# Surrogate-model predictions

ML-PBEsol run on Ta44MnB90 (C2/m) finished: E_form = -0.73 eV/atom
ML-r²SCAN+rVV10 run on B-terminated HfB₂(0001) covered by Bi(0001) (remark: this method failed a lab check) finished: work of separation = 1.44 J m-2
ML-r2SCAN run on amorphous Y₂O₃/Al₂O₃-doped SiO₂ (6.6 mol% Y₂O₃ and 2.7 mol% Al₂O₃) (remark: a learned potential made the glass) finished: predicted energy gap including band tails = 4.91 eV
ML-r2SCAN run on Ca₂Al₆Cr₄Ir₅Au₇ (P4/nmm) finished: predicted Eg = 0.00 eV